# Predictions of a model fitted to DFT for known or invented materials

Sb(0001) on Ta-ended Ta2B(001) (CuAl2 structure)
functional: ML-r²SCAN+rVV10
remark: this method failed a lab check
ideal work of separation: 2.2 J/m^2

Ir(111) on Ca-ended CaSnO3(010) (orthorhombic perovskite structure)
functional: ML-r²SCAN+rVV10
remark: this method failed a lab check
ideal work of separation: 1.1 J/m^2

Ni(111) on TiC(001) (rock salt structure)
functional: ML-r²SCAN+rVV10
remark: this method failed a lab check
ideal work of separation: 3.4 J/m^2

K(110) on Y₂SiO₅(001) (X2 oxyorthosilicate structure)
functional: ML-r²SCAN+rVV10
remark: this method failed a lab check
ideal work of separation: 0.6 J/m^2

NiAl(110) on HfSi(111) (FeB structure)
functional: ML-r²SCAN+rVV10
remark: this method failed a lab check
ideal work of separation: 2.9 J/m^2

RuAl(110) on Nb₂O₅(110) (B-type pentoxide structure)
functional: ML-r²SCAN+rVV10
remark: this method failed a lab check
ideal work of separation: 1.3 J/m^2

Sb(0001) on ReB₂(112̄0) (rhenium diboride structure)
functional: ML-r²SCAN+rVV10
remark: this method failed a lab check
ideal work of separation: 1.8 J/m^2

Au(001) on HfSi(111) (FeB structure)
functional: ML-r²SCAN+rVV10
remark: this method failed a lab check
ideal work of separation: 2.9 J/m^2

Ga(010) on Zr-ended SrZrO₃(101) (orthorhombic perovskite structure)
functional: ML-r²SCAN+rVV10
remark: this method failed a lab check
ideal work of separation: 1.0 J/m^2

CoAl(110) on LiCl(001) (rock salt structure)
functional: ML-r²SCAN+rVV10
remark: this method failed a lab check
ideal work of separation: 0.3 J/m^2

Hf(0001) on NbN(110) (rock salt structure)
functional: ML-r²SCAN+rVV10
remark: this method failed a lab check
ideal work of separation: 4.4 J/m^2

RuAl(110) on Ti₂N(110) (anti-rutile structure)
functional: ML-r²SCAN+rVV10
remark: this method failed a lab check
ideal work of separation: 3.7 J/m^2